Cu$_3$Au (111) in contact with YF$_3$ (001) by ML-r2SCAN+rVV10 with HSE06 band edges => Schottky barrier Φ$_n$ 4.6 eV
Cu (001) in contact with NaF (110) by ML-r2SCAN+rVV10 with HSE06 band edges => Schottky barrier Φ$_n$ 3.4 eV
Rh (111) in contact with ZnAl$_2$O$_4$ (001) by ML-r2SCAN+rVV10 with HSE06 band edges => Schottky barrier Φ$_n$ 3.0 eV
Al(111) on BaO(110) (rock salt structure) by ML-r2SCAN+rVV10 with HSE06 band edges => Schottky barrier Φ$_n$ 0.1 eV
Na (110) in contact with Sc$_2$Si$_2$O$_7$ (111) by ML-r2SCAN+rVV10 with HSE06 band edges => Schottky barrier Φ$_n$ 1.1 eV
Ru(0001) on CaZrO3(001) (orthorhombic perovskite structure) by ML-r2SCAN+rVV10 with HSE06 band edges => Schottky barrier Φ$_n$ 1.9 eV
Pt (111) in contact with NaCl (001) by ML-r2SCAN+rVV10 with HSE06 band edges => Schottky barrier Φ$_n$ 3.8 eV
Re (0001) in contact with α-cristobalite-type SiO$_2$ (001) by ML-r2SCAN+rVV10 with HSE06 band edges => Schottky barrier Φ$_n$ 3.4 eV
Pt (001) in contact with Bi$_2$O$_3$ (010) by ML-r2SCAN+rVV10 with HSE06 band edges => Schottky barrier Φ$_n$ 1.7 eV
Ni (001) in contact with NaF (001) by ML-r2SCAN+rVV10 with HSE06 band edges => Schottky barrier Φ$_n$ 3.7 eV
Sr (111) in contact with LaAlO$_3$ (11−20) by ML-r2SCAN+rVV10 with HSE06 band edges => Schottky barrier Φ$_n$ 0.7 eV
CuZn(110) on Li2SiO3(100) (lithium metasilicate structure) by ML-r2SCAN+rVV10 with HSE06 band edges => Schottky barrier Φ$_n$ 3.6 eV
Nb(110) on LiYF4(101) (scheelite structure) by ML-r2SCAN+rVV10 with HSE06 band edges => Schottky barrier Φ$_n$ 3.4 eV
Cd (0001) in contact with KCl (001) by ML-r2SCAN+rVV10 with HSE06 band edges => Schottky barrier Φ$_n$ 2.8 eV
TiN(001) on HfO2(100) (polar orthorhombic hafnia structure) by ML-r2SCAN+rVV10 with HSE06 band edges => Schottky barrier Φ$_n$ 1.6 eV
Pb (111) in contact with Sn-ended SrSnO$_3$ (010) by ML-r2SCAN+rVV10 with HSE06 band edges => Schottky barrier Φ$_n$ 0.7 eV